Output of a DFT surrogate for possibly hypothetical materials (not simulated directly).

ML-r2SCAN with HSE06 band edges run on TaB deposited on GaN(000-1) (remark: this method failed a lab check) finished: Ec − EF at the interface = 0.18 eV
ML-r2SCAN with HSE06 band edges run on PdSb2 deposited on Si(100), with interfacial Zn (remark: this method failed a lab check) finished: Ec − EF at the interface = 0.64 eV
ML-r2SCAN with HSE06 band edges run on HfCo2 deposited on SiGe(110) (remark: this method failed a lab check) finished: Ec − EF at the interface = 0.58 eV
ML-r2SCAN with HSE06 band edges run on PdGa deposited on Si(110), with interfacial Be (remark: this method failed a lab check) finished: Ec − EF at the interface = 0.62 eV
ML-r2SCAN with HSE06 band edges run on Ni2In3 deposited on 3C-SiC(110) (remark: this method failed a lab check) finished: Ec − EF at the interface = 0.71 eV
ML-r2SCAN with HSE06 band edges run on Cr3Si deposited on GaN(0001) (remark: this method failed a lab check) finished: Ec − EF at the interface = 0.74 eV
ML-r2SCAN with HSE06 band edges run on ScAg4 on c-BN(001) (remark: this method failed a lab check) finished: Ec − EF at the interface = 3.06 eV
ML-r2SCAN with HSE06 band edges run on Ba on GaN(10-10) (remark: this method failed a lab check) finished: Ec − EF at the interface = 0.92 eV
ML-r2SCAN with HSE06 band edges run on V3Rh deposited on 4H-SiC(000-1) (remark: this method failed a lab check) finished: Ec − EF at the interface = 1.40 eV
ML-r2SCAN with HSE06 band edges run on AgZn deposited on Si(100) (remark: this method failed a lab check) finished: Ec − EF at the interface = 0.63 eV
ML-r2SCAN with HSE06 band edges run on Hf2Ga3 deposited on O-terminated diamond(111) (remark: this method failed a lab check) finished: Ec − EF at the interface = 3.51 eV
ML-r2SCAN with HSE06 band edges run on Hf2Ga3 deposited on InP(100) (remark: this method failed a lab check) finished: Ec − EF at the interface = 0.36 eV
ML-r2SCAN with HSE06 band edges run on RuZn3 deposited on GaN(0001) (remark: this method failed a lab check) finished: Ec − EF at the interface = 1.20 eV
ML-r2SCAN with HSE06 band edges run on Nb3Pt deposited on Ge(110) (remark: this method failed a lab check) finished: Ec − EF at the interface = 0.55 eV
ML-r2SCAN with HSE06 band edges run on Sc2Pt deposited on c-BN(001) (remark: this method failed a lab check) finished: Ec − EF at the interface = 3.42 eV
ML-r2SCAN with HSE06 band edges run on TaNi2 deposited on Si(110) (remark: this method failed a lab check) finished: Ec − EF at the interface = 0.52 eV
ML-r2SCAN with HSE06 band edges run on AgZn deposited on AlN(000-1) (remark: this method failed a lab check) finished: Ec − EF at the interface = 3.55 eV
ML-r2SCAN with HSE06 band edges run on Fe2P deposited on Si(100) (remark: this method failed a lab check) finished: Ec − EF at the interface = 0.49 eV
ML-r2SCAN with HSE06 band edges run on CaGe deposited on ZnTe(001) (remark: this method failed a lab check) finished: Ec − EF at the interface = 0.60 eV
ML-r2SCAN with HSE06 band edges run on YGa6 on ZnO(10-10) (remark: this method failed a lab check) finished: Ec − EF at the interface = -0.29 eV
ML-r2SCAN with HSE06 band edges run on ErPt2 deposited on AlSb(110) (remark: this method failed a lab check; 4f levels left out) finished: Ec − EF at the interface = 0.92 eV
ML-r2SCAN with HSE06 band edges run on Ni3B deposited on diamond(111) (remark: this method failed a lab check) finished: Ec − EF at the interface = 4.35 eV
ML-r2SCAN with HSE06 band edges run on ZrCu5 on AlAs(001) (remark: this method failed a lab check) finished: Ec − EF at the interface = 0.72 eV
ML-r2SCAN with HSE06 band edges run on W5Si3 deposited on Cd2SeTe(001) (remark: this method failed a lab check) finished: Ec − EF at the interface = 0.06 eV